compound  symmetry  system  theory  remark  result
BiPtO  P4/nmm  (001) face  ML-r2SCAN+rVV10  -  surface energy per unit area 0.50 J/m^2
La2NbRu2  Immm  -  ML-r2SCAN  -  ħω_p 3.91 eV
Ba2InAg4P9  I-4  -  ML-r2SCAN  -  ΔHf -0.41 eV/atom
In0.625Ga0.375P0.1875Sb0.8125/Al0.25Ga0.75As0.6875P0.3125 on InP(001)  -  -  ML-HSE06 + spin-orbit coupling  this method failed a lab check  Ev(first layer) - Ev(second layer) 0.87 eV
Zr2PtAl3  R-3m  (0001) surface  ML-r2SCAN  -  surface energy per unit area 1.97 J/m^2
Li3YbCo3Ni2P5  Pmm2  -  ML-PBEsol  -  electrical resistivity at 300 K 28.5 μΩ·cm
ScN  Fm-3m  (331) surface  an ML model of the study of adsorption in HSE06+D4 (starting from r2SCAN's structures)  -  energy of adsorption of OH from the D4-corrected HSE06 hybrid functional -0.83 eV
Ga4Si35Sb14O19  Fddd  -  ML-r2SCAN  -  ΔHf -0.99 eV/atom